Machine-learning estimates, not calculations

| crystal | method | remark | work of separation [J/m²] |
|---|---|---|---|
| Mo2N (001)/HgI2 (001) junction | surrogate r²SCAN+rVV10 | this method failed a lab check: work of separation | 1.66 |
| KYS2 (0001)/Ag3PSe4 (010) junction | surrogate r²SCAN+rVV10 | - | 0.4 |
| TiAlN2 (001) [rock salt (100)]/Hf (10-10) junction | surrogate r²SCAN+rVV10 | - | 2.94 |
| BaMg2P2 (0001)/hexagonal BN (0001) junction | surrogate r²SCAN+rVV10 | - | 0.3 |
| Fm-3m LiH(100) on Pm-3m Na3OCl(100) | surrogate r²SCAN+rVV10 | - | 0.59 |
| Nb (110)/NdOCl (001) junction | surrogate r²SCAN+rVV10 | this method failed a lab check: work of separation | 0.81 |
| Au (100)/Ge (110) junction | surrogate r²SCAN+rVV10 | this method failed a lab check: work of separation | 2.14 |
| Mo(110) on SiC(10−10) (4H structure) | surrogate r²SCAN+rVV10 | this method failed its lab check | 3.85 |
| Ta2Se (001)/Dy (10-11) junction | surrogate r²SCAN+rVV10 | - | 1.62 |
| TiAl (101) in contact with ScN (001) | surrogate r²SCAN+rVV10 | this method failed its lab check | 1.44 |
| R-3m Ti8C5(01-12) on Fm-3m SrSe(100) | surrogate r²SCAN+rVV10 | this method failed a lab check: work of separation | 0.87 |
| Fe3Al2Si4 (001)/PbS (111) junction | surrogate r²SCAN+rVV10 | this method failed a lab check: work of separation | 1.32 |
| Pm-3m ThRh3(100) on R-3 CaSnO3(10-14) | surrogate r²SCAN+rVV10 | this method failed a lab check: work of separation | 1.95 |
| HfTe5 (010)/AlB2-type YSi2 (11-20) junction | surrogate r²SCAN+rVV10 | - | 0.45 |
| Ni (001) in contact with PbWO4 (101) | surrogate r²SCAN+rVV10 | this method failed a lab check: a work of adhesion's change between two substrates | 1.02 |
| Co2MnGa (110)/Pt3Si (11-1) junction | surrogate r²SCAN+rVV10 | - | 3.76 |
| P63/mmc WB2(0001) on R-3m B6As(0001) | surrogate r²SCAN+rVV10 | this method failed a lab check: work of separation | 5.91 |
| TiB2 (0001)/Al (111) junction | surrogate r²SCAN+rVV10 | - | 4.08 |
| Fm-3m Al(111) on Fd-3m Ti2C(111) | surrogate r²SCAN+rVV10 | - | 3.7 |
| CeO2 (111)/trigonal La2O3 (01-11) junction | surrogate r²SCAN+rVV10 | - | 1.61 |
| P63/mmc Ta2AlC(0001) on P-62m Pd2Si(0001) | surrogate r²SCAN+rVV10 | - | 4.32 |
| Ir (110)/NiAl (110) junction | surrogate r²SCAN+rVV10 | - | 4.53 |
| Zr (10-10)/TaNi2 (001) junction | surrogate r²SCAN+rVV10 | - | 4.37 |
| SrTiO3 (100)/FeP2 (101) junction | surrogate r²SCAN+rVV10 | - | 1.9 |
| TaIr3 (111)/LaCu2 (0001) junction | surrogate r²SCAN+rVV10 | - | 3.73 |
| Ni3S2 (01-12)/Bi2Se3 (0001) junction | surrogate r²SCAN+rVV10 | this method failed a lab check: work of separation | 1.14 |
| Au (110)/monoclinic MoO2 (100) junction | surrogate r²SCAN+rVV10 | - | 1.15 |
| P63/mmc Ti(10-11) on Cmcm Ta3N5(110) | surrogate r²SCAN+rVV10 | this method failed a lab check: work of separation | 4.08 |
| Sr3Sn2O7 (100)/SrS2 (112) junction | surrogate r²SCAN+rVV10 | - | 0.76 |
| Pnma Co2Si(001) on P4/mmm FePd(001) | surrogate r²SCAN+rVV10 | - | 4.45 |
| Fm-3m YH2(111) on P63/mmc Mg(0001) | surrogate r²SCAN+rVV10 | - | 1.15 |
| Pna21 LiB3O5(100) on Pnma Sr3SiO(100) | surrogate r²SCAN+rVV10 | - | 1.15 |